Machine-learning estimates, not calculations

Calculations on the S_O substitutional defect directly beside Ti substituting for Zr in monoclinic ZrO2 with ML-predicted HSE06 yield a pair binding energy at total charge -1 of 0.59 eV.
With surrogate HSE06, we obtain for the first-neighbour pair formed by Ga occupying one Al site and the As_Al substitutional defect in wurtzite AlN a reaction energy gain for As_Al(0) + Ga_Al(0) → As_Al–Ga_Al(0) of 0.05 eV.
With ML-estimated HSE06, we obtain for Be on Si's site next to interstitial Na in c-Si a binding energy when E_F lies at the valence band's top of 0.95 eV.
With ML-estimated HSE06, we obtain for substitutional hafnium on the gallium sublattice next to manganese replacing a gallium atom in wurtzite GaN (space group P63mc) an energy lowering upon pairing, Hf_Ga(+1) + Mn_Ga(0) → Hf_Ga–Mn_Ga(+1) of 0.22 eV.
Calculations on substitutional calcium on the hafnium sublattice paired with substitutional rhenium on the hafnium sublattice in monoclinic HfO2 (space group P21/c) with surrogate HSE06 yield a pair binding energy (Ca_Hf(-2) + Re_Hf(-1) → Ca_Hf–Re_Hf(-3)) of -0.28 eV.
Calculations on Cd substituting for Zr next to P occupying one Hf site in Hf0.5Zr0.5O2 in hafnia's polar orthorhombic form, with Hf and Zr in alternate (001) planes with surrogate HSE06 yield an energy gain upon Cd_Zr(-1) + P_Hf(+1) → Cd_Zr–P_Hf(0) of 0.74 eV.
Calculations on substitutional Se on the C sublattice paired with Si on the C site in 4H-SiC (space group P63mc) with ML-estimated HSE06 yield an association energy for Se_C(+1) + Si_C(0) → Se_C–Si_C(+1) of -0.01 eV.
With estimated HSE06, we obtain for the nearest-neighbour pair of substitutional Mg on the Ga site and a single F interstitial in β-Ga2O3 a binding energy for Mg_Ga(-1) + F_i(-1) → Mg_Ga–F_i(-2) of -0.02 eV.